## Rb2CaEuSb2 [P-4m2]
ML-r²SCAN+rVV10 results
formation energy: -1.0 eV per atom

## hexagonal titanium(10-11)/rhombohedral LaCuO2(01-12)
ML-r²SCAN+rVV10 with HSE06 band edges results
remark: this method failed a lab check
electron barrier: 1.1 eV

## TaScC2 [P4/mmm]
ML-r²SCAN results
resistivity at 300 K: 18 μΩ cm

## cubic thallium chloride (110)/rhombohedral germanium telluride (11-20) heterojunction
ML-r²SCAN+rVV10 with HSE06 band edges results
valence offset (film less substrate): -1.7 eV

## YBr3 [P63/m]
ML-r²SCAN and r²SCAN+rVV10 results
static dielectric constant: 8

## titanium(0001)/cadmium fluoride (110) (fluorite type)
ML-r²SCAN+rVV10 with HSE06 band edges results
electron barrier: 0.1 eV

## Rh(Zr) alloy at 600 K
ML-r²SCAN results
free energy of segregation to grain boundaries: -0.6 eV

## amorphous As26Sb36Se38
ML-r²SCAN+rVV10 results
remark: a learned potential made the glass
density: 5.3 g/cm³

## Zn0.75Cd0.25S0.5Te0.5/Ge on InP(001)
ML-HSE06 with spin–orbit coupling results
remark: this method failed a lab check
electron barrier from the first layer into the second: -0.5 eV

## glassy Ba37.5Mg12.5O50
ML-r²SCAN+rVV10 results
remark: a learned potential made the glass
Young's modulus: 45 GPa

## Sc2Au8Zn [Immm]
ML-HSE06 results
estimated band gap: 0.0 eV

## single-layer MoSSe (Se side down) in contact with hafnium nitride (100)
ML-r²SCAN+rVV10 with HSE06 band edges results
remark: this method failed a lab check
electron barrier: 0.4 eV

## GaSb [F-43m], Nb on Ga's site
ML-r²SCAN+rVV10 with HSE06 band edges results
remark: further charges may be stable
transition level above valence band (0/-1): 0.7 eV

## CdBe3Se4 [P-43m], Se on Cd's site, in the growth that favours it most
ML-r²SCAN with HSE06 band edges results
remark: further charges may be stable
formation energy with Fermi level in mid gap: 1.7 eV

## amorphous Al58P32Si10 oxide
ML-r²SCAN+rVV10 results
remark: a learned potential made the glass
formation energy: -2.9 eV/atom

## ScMgIrPt [F-43m], (110) facet
ML-r²SCAN results
adsorption energy of O by r2SCAN: -1.5 eV